Surrogate-model predictions

Q: What does ML-estimated HSE06 give for the nearest-neighbour pair of Li substituting for Si and substitutional As on the Si site in alpha-quartz SiO2 (remark: shallow levels aren't counted)?
A: The -2/-4 ionization level above the VBM is 6.85 eV.